ML-r²SCAN predicts that the (100) surface of K2N3O8 [P4bm] has an ionization potential of 6.33 eV. an ML model of a learned potential predicts that a-Ge3As18Sb16S63 (at.%) has a density of 3.33 g/cm³. ML-r²SCAN predicts that tetragonal As3Au4GeSr2 [No. 115] has a plasma frequency of 3.69 eV. ML-r²SCAN+U predicts that cubic GeO6SSr2 [No. 225] has an energy of formation of -2.19 eV per atom. ML-r²SCAN+rVV10 predicts that a stack of two FeC2N2S2 monolayers (remark: this method failed a lab check) has a work of separation of 0.217 J/m². ML-r²SCAN with HSE06 band edges predicts that Co on N's site in Zr2N2Se [P63/mmc] (remark: further charges may be stable) has a transition level above valence band (0/-1) of 0.97 eV. ML-HSE06 predicts that Sr8In16Se31 [P1] has an estimated band gap of 1.71 eV. ML-r²SCAN+D4 predicts that trigonal C3S2Ta4 [No. 164] has an energy of formation of -0.89 eV per atom. ML-r²SCAN with HSE06's shift predicts that amorphous As18Sn29Ga17Se36 (remark: a learned potential made the glass; this method failed a lab check) has an estimated Tauc gap of 0.62 eV. ML-r²SCAN+rVV10 with HSE06 band edges gives monolayer α-In2Se3 (tetrahedral In down) on VS2 (remark: this method failed a lab check) an electron barrier of 1.28 eV. ML-r²SCAN+U gives triclinic BaBiCoO4 [No. 2] an estimated band gap of 2.15 eV. ML-r²SCAN+rVV10 predicts that bilayer Ag2IF(H2O) (remark: this method failed a lab check) has a work of separation of 0.568 J/m². ML-r²SCAN gives ScCoAl3 [P6/m] a plasma frequency of 2.69 eV. ML-r²SCAN predicts that a (012)-oriented orthorhombic AgLa4Sn8 surface [No. 25] has a work function of 3.73 eV. ML-r²SCAN gives VCoSi on top of GaP (110) an interface energy of 1.61 J/m². ML-r²SCAN+rVV10 gives a stack of two Ta2S3 monolayers (remark: this method failed a lab check) a work of separation of 0.368 J/m².